Machine-learning estimates, not calculations

## rhombohedral TlBiTe$_{2}$(0001)/monoclinic GaTe(20$\bar{1}$) interface
surrogate r2SCAN+rVV10 results
work per unit area to separate the interface into two free surfaces: 0.2 J/m^2

## cubic Ni(100)/hexagonal Be(0001) interface
surrogate r2SCAN+rVV10 results
work per unit area to separate the interface into two free surfaces: 4.8 J/m^2

## cubic Pd(111)/cubic Li$_{3}$Sb(100) interface
surrogate r2SCAN+rVV10 results
remark: this method failed a lab check: work of separation
work per unit area to separate the interface into two free surfaces: 2.2 J/m^2

## W(111) (Pm$\bar{3}$n)/monoclinic Ir$_{4}$Si$_{5}$(001) interface
surrogate r2SCAN+rVV10 results
work per unit area to separate the interface into two free surfaces: 5.7 J/m^2

## film of rhombohedral LiCoO₂ (101̄4) on tetragonal Cu₂ZnSnSe₄ (100)
surrogate r2SCAN+rVV10 results
work per unit area to separate the interface into two free surfaces: 0.4 J/m^2

## hexagonal WB$_{2}$(10$\bar{1}$2)/orthorhombic BaZnF$_{4}$(110) interface
surrogate r2SCAN+rVV10 results
remark: this method failed a lab check: work of separation
work per unit area to separate the interface into two free surfaces: 1.3 J/m^2

## cubic CuAu$_{3}$(110)/cubic K$_{2}$O(111) interface
surrogate r2SCAN+rVV10 results
remark: this method failed a lab check: work of separation
work per unit area to separate the interface into two free surfaces: 0.9 J/m^2

## tetragonal Hf$_{2}$Si(101)/cubic Na(100) interface
surrogate r2SCAN+rVV10 results
work per unit area to separate the interface into two free surfaces: 1 J/m^2

## Li$_{2}$CO$_{3}$(001) with an Ag(001) overlayer
surrogate r2SCAN+rVV10 results
remark: this method failed a lab check: a work of adhesion's change between two substrates
reversible work per unit area to separate the interface into two free surfaces: 0.4 J/m^2

## I4/m Nb5Se4(110) on Fm-3m KBr(110)
surrogate r2SCAN+rVV10 results
remark: this method failed a lab check: work of separation
work per unit area to separate the interface into two free surfaces: 0.3 J/m^2

## I4/mmm In(001) on Pm-3m LaPb3(100)
surrogate r2SCAN+rVV10 results
work per unit area to separate the interface into two free surfaces: 1.3 J/m^2

## cubic LaMg$_{2}$(111)/hexagonal CdBr$_{2}$(0001) [4H polytype] interface
surrogate r2SCAN+rVV10 results
remark: this method failed a lab check: work of separation
work per unit area to separate the interface into two free surfaces: 0.8 J/m^2